# Machine-learning estimates for materials that may not exist (not calculations)

trigonal Tb$_8$La$_3$S$_{13}$ (space group #164), (01$\bar{1}$3) slab; ML-r2SCAN+rVV10; work function 2.80 eV
monoclinic Cd$_5$Na$_7$ (space group #12), (31$\bar{1}$) slab; ML-r2SCAN+rVV10; work function 2.82 eV